Calculated results with some random noise added

When a complex of a Si_Ga substitution and a Zn atom occupying a Ga site in wurtzite GaN [P63mc] is calculated with approximate HSE06, the E_B (neutral) is 3.36 eV.

When H at an interstitial site in the first coordination shell of substitutional Nb on the Mo site in bulk 2H-MoS2 is calculated with approximate HSE06, the charge-neutral pair binding energy is 1.31 eV.

We ran approximate HSE06 on a nearest-neighbor pair of an O interstitial and a H_i interstitial in α-quartz SiO2 and found that its +1/0 thermodynamic level (from VBM) is 2 eV.

When the +2 state of Ni atom at an interstitial site in rutile SnO2 (unpaired electrons: 2) is calculated with approximate r2SCAN (remark: By the program's test, r2SCAN's top is a crossing of two electronic states, and not a smooth saddle), the rate-limiting migration barrier (along [0 0 1]) is 0.92 eV.

When substitutional Li on the Al sublattice paired with S on the N site in wurtzite AlN is calculated with approximate HSE06, the energy of the 0/-1 transition above the valence band top is 1.44 eV.

When Ta replacing a Hf atom in polar orthorhombic HfO2 [Pca21] is calculated with approximate HSE06 (remark: some electrons of Ta_Hf(-3) may be the host's own), the ε(-1/-3) above the valence band maximum is 5.71 eV.

We ran approximate HSE06 on the Li_Be-V_O complex in wurtzite BeO and found that its CBM-referenced depth of ε(+1/0) is 5.12 eV.

We ran approximate HSE06 on the Sn_Ge-V_Si complex in zinc-blende SiGe [F-43m] (an ordered alloy) (remark: Sn_Ge(0) can rearrange into a lower defect) and found that its charge-conserving binding energy for Sn_Ge(0) + v_Si(0) → Sn_Ge–v_Si(0) is 0.64 eV.

We ran approximate r2SCAN on vacancy-mediated F_N (V_N partner) in charge state +3 in bulk hexagonal BN (remark: r2SCAN's barrier changed by -0.39 eV from the smaller supercell to the larger, so it may not be converged in the cell's size; The guest and the vacancy have formal charges of one sign, so they may repel, and be kept together only by the definition; At the highest saddle the closed shell isn't the lowest electronic state) and found that its migration barrier (in all three dimensions) is 4.42 eV.

When substitutional chlorine on the oxygen sublattice beside an aluminum atom occupying a zirconium site in monoclinic ZrO2 is calculated with approximate HSE06, the transition level above valence band (0/-1) is 4.7 eV.

We ran approximate r2SCAN on the +2 state of mobile interstitial Ge in InGaAs2 (ordered zinc-blende) and found that its hopping barrier for long-range diffusion (within the (0 0 1) plane) is 1.51 eV.

When Re migration by the vacancy mechanism in Mo [Im-3m] (bcc, on Mo's site, paired with a vacancy of Mo) is calculated with approximate r2SCAN, the migration barrier (in all three dimensions) is 1.76 eV.

When a vacant O site with the Al monovacancy as its nearest neighbour in θ-Al2O3 is calculated with approximate HSE06, the position of the +1/0 level above the VBM is 0.97 eV.

We ran approximate HSE06 on substitutional gallium on the silicon sublattice paired with nitrogen in place of one carbon atom in 4H-SiC [P63mc] and found that its binding energy with the Fermi level at mid-gap is 1.04 eV.

When the nearest-neighbour configuration of an extra C atom between lattice sites and Al at a site normally held by Si in silicon is calculated with approximate HSE06 (remark: Al_Si–C_i can rearrange into a lower defect), the ε(0/-1) above the valence band maximum is 0.73 eV.

When Al on Si's site next to N on O's site in hafnon, HfSiO4 is calculated with approximate HSE06 (remark: Al_Si–N_O(+6) has rearranged away from the named sites; Al_Si–N_O(+6) may not be converged; N_O(+5) may not be converged; the host may rearrange around N_O(+5)), the binding energy of the +6 complex is 4.41 eV.

We ran approximate HSE06 on a S atom occupying an O site paired with the Zn vacancy in wurtzite ZnO (remark: S_O–v_Zn can rearrange into a lower defect) and found that its association energy for S_O(0) + v_Zn(0) → S_O–v_Zn(0) is 2.11 eV.

We ran approximate HSE06 on an interstitial O atom next to a single O interstitial in β-Si3N4 (remark: O_i–O_i can rearrange into a lower defect) and found that its fixed-charge binding energy (q = 0) is 0.86 eV.

When Y occupying one Ti site as a nearest neighbour of one Al atom in place of a host Ti atom in anatase TiO2 is calculated with approximate HSE06 (remark: the host may rearrange around Al_Ti–Y_Ti(+1); a lower state of Al_Ti–Y_Ti(+1) may be missing), the transition level above valence band (+1/0) is 0.86 eV.

When interstitial H diffusion in BAs [F-43m] (zinc-blende, charge +1) is calculated with approximate r2SCAN, the energy barrier for diffusion (excluding formation) (in all three dimensions) is 0.77 eV.

When As_i(-1) in ZnSe [F-43m] (zinc-blende) is calculated with approximate r2SCAN (remark: In r2SCAN, at the highest saddle, a mostly filled level lies 0.18 eV above the host's conduction edge, so with that method's gap the defect may not hold this charge there), the energy barrier for diffusion (excluding formation) (in all three dimensions) is 0.63 eV.

We ran approximate HSE06 on a single W atom replacing In as a nearest neighbour of the N-on-O substitution in crystalline InGaZnO4, with Ga and Zn ordered in rows (remark: N_O–W_In(+7) has rearranged away from the named sites; N_O–W_In(+7) may not be converged; N_O(+4) may not be converged; W_In(+3) may not be converged) and found that its defect-pair binding energy for N_O(+4) + W_In(+3) → N_O–W_In(+7) is -2.03 eV.

We ran approximate HSE06 on a single Cd vacancy and one P atom in place of a host Te atom on neighbouring sites in zinc-blende CdTe [F-43m] (remark: P_Te–v_Cd(+3) can rearrange into a lower defect; P_Te–v_Cd can rearrange into a lower defect; the host may rearrange around P_Te(+1)) and found that its energy gain upon P_Te(+1) + v_Cd(0) + 2 h⁺ → P_Te–v_Cd(+3) is 2.03 eV.

We ran approximate HSE06 on Mg occupying one In site as a nearest neighbour of the N_O substitutional defect in bixbyite In2O3 [Ia-3] and found that its defect-pair binding energy for Mg_In(-1) + N_O(0) → Mg_In–N_O(-1) is -0.12 eV.

When Sr on Hf's site next to W on Hf's site in HfZrO4 [Pc] (an ordered alloy) is calculated with approximate HSE06, the binding energy when E_F lies at mid-gap is 1.32 eV.

We ran approximate r2SCAN on Mg hopping via vacancies in ZnTe [F-43m] (zinc-blende, on Zn's site, paired with a vacancy of Zn, charge -2) and found that its hopping barrier for long-range diffusion (in all three dimensions) is 1.48 eV.

We ran approximate HSE06 on a carbon atom occupying an arsenic site next to the aluminum vacancy in zinc-blende AlAs (remark: C_As–v_Al can rearrange into a lower defect; v_Al can rearrange into a lower defect) and found that its binding energy (positive if they attract) (C_As(-1) + v_Al(0) → C_As–v_Al(-1)) is -0.58 eV.

When N on the O sublattice paired with substitutional Al on the La site at nearest-neighbour distance in A-type La2O3 is calculated with approximate HSE06, the binding energy with pair and constituents neutral is -0.06 eV.

When the nearest-neighbour pair of Al at a site normally held by Ga and Al at a site normally held by Ga in β-Ga2O3 is calculated with approximate HSE06, the binding energy (Fermi level at the conduction band's bottom) is -0.4 eV.

When a single Te atom replacing P paired with a vacant Ga site at nearest-neighbour distance in 3C-GaP is calculated with approximate HSE06, the ε(+1/0) referenced to the valence band edge is 0.13 eV.

We ran approximate HSE06 on the nearest-neighbour pair of Sn substituting for C and substitutional Al on the C site in C [Fd-3m] and found that its Fermi-level-dependent binding energy at the conduction band's bottom is -1.96 eV.

When hafnium substituting for yttrium next to a missing oxygen atom in C-type Y2O3 is calculated with approximate HSE06, the +3/+2 charge-state transition energy above the VBM is 2.84 eV.